# A fitted model's guesses for possibly hypothetical materials (not simulated directly)

- Mn2Fe(CN)6 (space group P-31m), (10-10) surface, from the bulk band edges: ML-HSE06 ionization potential (IP) 6.96 eV
- Zn3TeS2 (space group Cc), Hg on Zn's site, in the growth that favours it most: ML-r2SCAN with HSE06 band edges (remark: further charges may be stable) ΔHf (EF = E_VBM + Eg/2) 0.28 eV
- ordered LaMg0.25Zn0.75BeRu (space group Cmm2): ML-r2SCAN+rVV10 enthalpy of formation -0.27 eV/atom
- Zr2TiZn4Ag3 (space group I4/mmm), (103)-oriented surface: ML-r²SCAN surface energy σ 1.52 J m-2
- a-Zr0.8Si0.2O2 deposited on AlGaAs2: ML-r2SCAN with hybrid band edges (remark: a learned potential made the glass; this method failed a lab check) conduction band offset Ec(Zr0.8Si0.2O2) − Ec(AlGaAs2) 1.04 eV
- amorphous As70Ac30 oxide: ML-r²SCAN (remark: a learned potential made the glass) formation energy -2.33 eV/atom
- gadolinium monosilicide/3C-SiC(001) metal-semiconductor junction: ML-r²SCAN energy per unit interface area 1.93 J m-2
- MgAl2Sb4I8 (space group C2/m): ML-HSE06 predicted energy band gap 1.38 eV